Note that the room-temperature ML-estimated formation enthalpy of NpCu2 is -0.03 eV per atom.